According to ML-r2SCAN meta-GGA, Zr2PdPt9 in P4/mmm has a plasma energy of 3.8 eV.
According to ML-r2SCAN meta-GGA, Ac6ZnAg2 in P4/mmm, No. 123 has a plasma energy of 3.2 eV.
According to ML-r2SCAN meta-GGA, NaMnF6 in R-3 has a plasma energy of 0.9 eV.
According to ML-r2SCAN meta-GGA, ScNb2Ga2 in P4/mbm, No. 127 has a plasma energy of 3.2 eV.
According to ML-r2SCAN meta-GGA, Zr2Ni3Au5 in Cmc21 has a plasma energy of 2.9 eV.
According to ML-r2SCAN meta-GGA, Ca2InZn4Si3 in P-4m2, No. 115 has a plasma energy of 4.4 eV.
At the ML-r2SCAN meta-GGA level, Na5Os4Si14 in P2_1/c, No. 14 shows a plasma energy of 1.8 eV.
At the ML-r2SCAN meta-GGA level, Ta2Co2Ir2ZnSi in P2/m, No. 10 shows a plasma energy of 2.0 eV.
At the ML-r2SCAN meta-GGA level, LaFe9Al4 in I4/mcm, No. 140 shows a plasma energy of 3.0 eV.
According to ML-r2SCAN meta-GGA, La2TiIn in P4/mmm, No. 123 has a plasma energy of 2.7 eV.
At the ML-r2SCAN, from the Fermi surface level, Si2Au4Ca in I4/mmm, No. 139 shows an average plasma frequency ωp of 5.2 eV.
According to ML-r2SCAN meta-GGA, NdNiSb2 in P4/nmm has a plasma energy of 3.8 eV.
At the ML-r2SCAN meta-GGA level, V2Ga3Zn in C2/m shows a plasma energy of 2.5 eV.
According to ML-r2SCAN meta-GGA, Y2Rh3Al5 in Cmc2_1, No. 36 has a plasma energy of 3.3 eV.
According to ML-r2SCAN meta-GGA, Ca2Y2Au3 in R-3m, No. 166 has a plasma energy of 2.9 eV.
At the ML-r2SCAN meta-GGA level, Sc2Co2Sn in C2/m, No. 12 shows a plasma energy of 2.1 eV.
At the ML-r2SCAN meta-GGA level, Ti4NiAl5 in P4/mmm, No. 123 shows a plasma energy of 3.7 eV.
According to ML-r2SCAN meta-GGA, La5Y15Bi4Te3Se13 in P1 has a plasma energy of 3.2 eV.
At the ML-r2SCAN meta-GGA level, Li2MgGa in F-43m, No. 216 shows a plasma energy of 6.5 eV.
At the ML-r2SCAN meta-GGA level, DyIrIn in C2/m, No. 12 shows a plasma energy of 3.5 eV.
At the ML-r2SCAN+rVV10 level, Cs2Np2PuSe6 in C2/m shows a plasma energy of 0.4 eV.
At the ML-r2SCAN meta-GGA level, Y2Pd2Au4P in I4/mmm, No. 139 shows a plasma energy of 4.2 eV.
At the ML-r2SCAN meta-GGA level, SrCo4Ga8 in I4/mmm shows a plasma energy of 3.4 eV.
According to ML-r2SCAN meta-GGA, Y2LuNiPd2 in Pnma, No. 62 has a plasma energy of 3.0 eV.